ML-r2SCAN+rVV10 with HSE06 band edges gives a film of SrSnO$_3$(010) on Ba$_2$SnO$_4$(001) a valence band lineup (SrSnO$_3$ measured from Ba$_2$SnO$_4$) of -0.07 eV. ML-r2SCAN+rVV10 gives melt-quenched amorphous ZnO-SiO$_2$-TiO$_2$ (28 mol% SiO$_2$ and 27 mol% TiO$_2$, balance ZnO) (remark: a learned potential made the glass) an energy of formation ΔE$_f$ of -2.57 eV per atom. ML-r2SCAN+rVV10 gives the barium samarium indium telluride Ba$_3$SmInTe$_6$ (space group R$\bar{3}$c) (calculated at 300 K) a lattice thermal conductivity without isotope scattering of 0.92 W m-1 K-1. ML-r2SCAN predicts that the (102) surface of ThSn2GeO8 (space group I-42m) has a surface energy of 1.26 J/m2. ML-r2SCAN on a learned potential's paths predicts that vacancy-mediated silver self-diffusion in Ag$_3$SbS$_4$ (space group Pmn2$_1$) (ion charge: 1, path: the easiest) has a barrier height for migration of 0.34 eV. ML-HSE06 + spin-orbit coupling predicts that the Al$_x$Ga$_{1-x}$As (x = 0.625)/Hg$_{0.1875}$Zn$_{0.1875}$Mg$_{0.625}$S interface on Hg$_{0.6875}$Zn$_{0.3125}$Se(001) (remark: this method failed a lab check) has a valence band lineup (Al$_{0.625}$Ga$_{0.375}$As measured from Hg$_{0.1875}$Zn$_{0.1875}$Mg$_{0.625}$S) of 1.39 eV. ML-r2SCAN gives ScCoNi$_3$MoPt$_4$ (space group P4/mbm) an enthalpy of formation of -0.42 eV per atom. ML-HSE06 + spin-orbit coupling gives the GaAs$_{1-x}$Sb$_x$ (x = 0.5625)/AlSb interface on GaSb(001) (remark: this method failed a lab check) a conduction band lineup (AlSb measured from GaAs$_{0.4375}$Sb$_{0.5625}$) of 0.86 eV. ML-r2SCAN gives the dilute limit of Si doping in bcc Cr an impurity solution energy relative to its pure element of -0.51 eV. ML-r2SCAN+rVV10 with HSE06 band edges gives monolayer PtTe2 on graphite (remark: this method failed a lab check) an n-type SBH of 0.63 eV. ML-r2SCAN+D3 gives melt-quenched amorphous Se$_{70}$Ge$_{22}$Sb$_8$ (remark: a learned potential made the glass) a per-atom formation energy of -0.15 eV per atom. ML-r2SCAN gives the (101) surface of La2AlCo2SnRu3 (space group P1) a work function Φ of 3.17 eV. an ML model of a learned potential predicts that melt-quenched amorphous Se$_{47}$Sb$_{21}$Te$_{13}$Ga$_{11}$Ge$_8$ has a specific mass of 5.04 g/cm³. ML-RPBE gives a (11$\bar{2}$3) slab of magnesium vanadium oxide Mg$_4$VO$_5$ (space group P$\bar{3}$m1) a RPBE ΔE$_{ads}$(*H) of -0.11 eV. ML-r2SCAN+rVV10 with HSE06 band edges predicts that a film of Ag$_3$AsS$_4$(010) on CaS(100) has a valence band lineup (Ag$_3$AsS$_4$ measured from CaS) of 0.21 eV. ML-r2SCAN predicts that SrSc2Si3B2O13 (space group C2/m) has an enthalpy of formation of -3.21 eV per atom. ML-HSE06 gives C$_9$H$_9$AgO$_5$S (space group P$\bar{1}$) an estimated band-gap energy of 3.96 eV. ML-r2SCAN predicts that the (211) surface of Ni4Pd3Ag (space group Im-3m) has a surface energy of 1.63 J/m2. ML-r2SCAN with HSE06 band edges gives Sc$_2$Sb on top of N-terminated diamond(111) (remark: this method failed a lab check) an n-type SBH of 1.26 eV. ML-r2SCAN+rVV10 predicts that the trigonal Si$_3$N$_4$(10$\bar{1}$0)/AlNbO$_4$(001) interface (remark: this method failed a lab check) has an interface separation energy of 1.99 J/m2. ML-HSE06 gives the cadmium vanadium oxide Cd$_2$V$_2$O$_7$ (space group Fd$\bar{3}$m) an estimated band-gap energy of 2.27 eV. ML-r2SCANh predicts that the cadmium calcium indium sulfide Cd$_{15}$Ca$_4$InS$_{20}$ (space group P1) has an enthalpy of formation of -1.10 eV per atom. ML-r2SCAN+rVV10 with HSE06 band edges gives a carbon-for-arsenic substitution in CdAlAsSe (space group R3m) (remark: further charges may be stable) a charge-state transition level (-1/0) referenced to the VBM of 0.05 eV. ML-r2SCAN predicts that a (110) slab of platinum titanium oxide Pt$_2$TiO$_6$ (space group P4$_2$/mnm) has a surface energy of 1.42 J/m2. ML-r2SCAN+rVV10 gives the Sr$_2$In$_2$O$_5$(100)/Ge(100) interface, lattice match 3 (remark: this method failed a lab check) an interface separation energy of 2.38 J/m2. ML-r2SCAN+rVV10 with HSE06 band edges predicts that a nitrogen-for-selenium substitution in Ag$_2$Ga$_2$TeSe$_3$ (space group C2) (at the defect's most favorable μ limit) (remark: further charges may be stable) has an energy of defect formation with the Fermi level at the gap centre of 2.33 eV. ML-r2SCAN gives the magnesium vanadium oxide Mg$_2$V$_2$O$_7$ (space group C2/c) a static dielectric constant of 7.6. ML-r2SCAN gives the barium lanthanum carbide BaLaC$_4$ (space group C2/m) an intrinsic resistivity at 300 K of 25.6 uOhm cm. ML-r2SCAN and r2SCAN+rVV10 predicts that Sb$_2$S$_3$ (space group P2$_1$) has an electronic part of the relative permittivity (ε$_{el}$) of 7.79. ML-r2SCAN+rVV10 gives CuAu(101) on a X1 oxyorthosilicate-structured La$_2$SiO$_5$(100) substrate (remark: this method failed a lab check) a work of interfacial separation per unit area of 0.89 J/m2. ML-r2SCAN gives Zr6MgAs2 (space group P-62m) an intrinsic resistivity at 300 K of 61 uOhm cm. ML-r2SCAN+rVV10 predicts that amorphous Si77Ca23 oxynitride with 30% N (remark: a learned potential made the glass) has a gravimetric density of 2.72 g/cm³.